crystal & space group & system & method & remark & result \\
\hline
Cu2Ga2TeS3 & C2 & neutral Cu vacancy, Cu-rich & ML-r²SCAN & - & E$_{f}$ 0.36 eV \\
Co$_{31}$B$_{64}$P$_{5}$ glass (at.%) & - & - & ML-r²SCAN & a learned potential made the glass & mass density (ρ) 6.14 g cm⁻³ \\